Estimates, from a fitted model

For each compound: ML-estimated formation enthalpy [eV/atom]; ML-estimated shear modulus [GPa]; ML-estimated highest zone-centre phonon frequency [meV]; ML-estimated melting point T_m [kelvin]; ML-estimated Vickers hardness [GPa]
Ti2C, -0.76 79 84.9 2515 9.3
NiH6SO7 (Cc), -1.2 22 444 667 2.12
GaKBr4, -1.4 5.5 34.2 565 0.54
Ce0.9La0.1S1.9, -2.2 37 42.1 1850 3.36
LaPd4, -0.61 48 26.4 1866 3.17
ScLi6P2As, -1.0 40 55.8 1494 4.67
Rb4ScAg2I9, -1.3 6.3 23.7 745 0.76
Cu5Fe2, 0.08 51 33.8 1230 2.46
Ni3Os, 0.05 110 33.0 1736 2.74
tetragonal Pt3Mo (I4/mmm, #139), -0.22 120 23.7 1954 3.55
Zn5Tm, -0.34 55 29.9 1184 3.08
O3Au7, 0.02 8.0 67.9 1021 1.29
Rb2Ge4Se9, -0.64 10 38.0 840 1.33
K2Ti3N2O4, -2.4 46 109 1506 7.4
Si5Rh3, -0.60 90 50.7 1617 13.4
Mg2PbO4, -2.2 65 79.0 1756 7.3